Read every value below as a machine-learned estimate of what the stated method would give, not as a calculation or measurement. Some random noise has been added.

The ML-HSE06 result for the binding energy of an interstitial Ag atom directly beside one Cr atom in place of a host Ge atom in SiGe, ordered as zinc blende (the real alloy is random) (remark: all defects neutral) is about 2.52 eV.
Modelling a single Ta interstitial added to a cluster of four Te substituted next to a vacancy in Ge with ML-HSE06, one finds that the capture energy (drop in energy on adding one neutral interstitial to the neutral cluster) is 1.2 eV.
The predicted neutral-state binding energy for the nearest-neighbour configuration of Na substituting for Si and the Cr-on-Ge substitution in SiGe, ordered as zinc blende (the real alloy is random), using ML-HSE06, is 1.81 eV.
The table lists the ML-HSE06 neutral binding energy (referenced to the two isolated neutral defects, positive if pairing is favoured) for Pd substituting for Ge directly beside an extra Hf atom between lattice sites in SiGe (F-43m) as 2.2 eV.
Our ML-HSE06 estimate of the binding energy for Ga substituting for Si next to substitutional Na on the Si site in SiGe (remark: all defects neutral) is about 0.6 eV.
